## O₃SbZn (space group R3, no. 146), vacancy on the Sb sublattice
ML-r2SCAN with HSE06 band edges results
remark: further charges may be stable
transition level above valence band (+1/0): 0.7 eV

## CrO₃ (space group P-1, no. 2), O self-interstitial
ML-HSE results
remark: further charges may be stable
transition level above valence band (+1/0): 1.6 eV